ML-r²SCAN+rVV10 predicts that amorphous Al64Mg36 oxynitride with 64% N (remark: a learned potential made the glass) has a formation energy of -1.9 eV/atom.

ML-r²SCAN+rVV10 predicts that amorphous Si0.78B0.22O0.55N0.89 (remark: a learned potential made the glass) has a formation energy of -1.6 eV/atom.

ML-r2SCAN predicts that amorphous Ta67B23N6Hf4 (remark: a learned potential made the glass) has a formation energy of -0.2 eV/atom.

ML-r²SCAN+rVV10 gives amorphous Si73Ni27 oxynitride with 12% N (remark: a learned potential made the glass) a formation energy of -2.5 eV/atom.

ML-r²SCAN+rVV10 gives amorphous Se64Te14As12Sb10 (remark: a learned potential made the glass) a formation energy of 0.0 eV/atom.

ML-r²SCAN+rVV10 gives amorphous Si0.32Al0.32Zr0.31Hf0.05ON0.56 (remark: a learned potential made the glass) a formation energy of -2.6 eV/atom.

ML-r²SCAN+rVV10 predicts that amorphous Ta2O5-Al2O3-SiO2-TiO2 (34.9 mol% SiO2, 18.3 mol% Al2O3 and 6.3 mol% TiO2, balance Ta2O5) (remark: a learned potential made the glass) has a formation energy of -3.0 eV/atom.

ML-r²SCAN+rVV10 predicts that amorphous Al20As10Ag11Te59 (remark: a learned potential made the glass) has a formation energy of -0.2 eV/atom.

ML-r²SCAN+rVV10 gives amorphous Ge0.36H0.64 (remark: a learned potential made the glass) a formation energy of -0.1 eV/atom.

ML-r2SCAN gives amorphous Zr52N22W26 (remark: a learned potential made the glass) a formation energy of -0.5 eV/atom.

ML-r²SCAN+rVV10 gives amorphous Lu66Se26Ga8 (remark: a learned potential made the glass) a formation energy of -1.0 eV/atom.

ML-r²SCAN+rVV10 predicts that amorphous HfO2-Sc2O3-GeO2 (21.5 mol% GeO2 and 13 mol% Sc2O3, balance HfO2) (remark: a learned potential made the glass) has a formation energy of -3.4 eV/atom.

ML-r2SCAN gives amorphous Fe60Hf18Mo22 (remark: a learned potential made the glass) a formation energy of 0.2 eV/atom.

ML-r²SCAN+rVV10 gives amorphous B50Ti25Mo19Ta6 oxide (remark: a learned potential made the glass) a formation energy of -2.7 eV/atom.

ML-r²SCAN+rVV10 predicts that amorphous Ti59F41 at 2.778 g/cm³ (remark: a learned potential made the glass) has a formation energy of -1.3 eV/atom.

ML-r²SCAN+rVV10 predicts that amorphous Si82Lu11Cu7 oxide (remark: a learned potential made the glass) has a formation energy of -3.0 eV/atom.